Surrogate-model predictions for possibly hypothetical materials (not simulated directly)

Sc2 Sr1 Zr2 (P4/mbm) by ML-r2SCAN -> net magnetization 0.001 Bohr magnetons per atom